README: all listed values are machine-learned estimates of what the stated method would give and should not be cited as calculations or measurements. Some random noise has been added.

The predicted capture energy (drop in energy on adding one neutral interstitial to the neutral cluster) for the P2V cluster in germanium after capturing a single Fe interstitial, using surrogate HSE06, is 4.0 eV.
What does surrogate HSE06 give for the binding energy (separated minus paired, all defects neutral) of the Mo vacancy and the Ag interstitial on neighbouring sites in MoS2 (P63/mmc)? 2.4 eV.
For the work of separation after relaxation for a layer of Ce(001) on a substrate of Ta2C(01-12) (anti-CdI2 structure) with a sheet density of 1.3e15 Cl atoms per cm² sandwiched between them (remark: not checked against measurements), the surrogate r2SCAN value is 0.5 J/m².
For the B interstitial at the plane of contact between ScRh3 and Si(110) (remark: an idealized interface), the surrogate r2SCAN segregation energy (minimum dopant energy over interface sites minus its energy within the semiconductor) is -3.2 eV.
